formula  space group  method  predicted energy band gap [eV]
ScGa2N3  Pnma, orthorhombic  ML-DFT-r2SCAN  2.33
TiB2C  R-3m, rhombohedral  ML-DFT-r2SCAN  0.00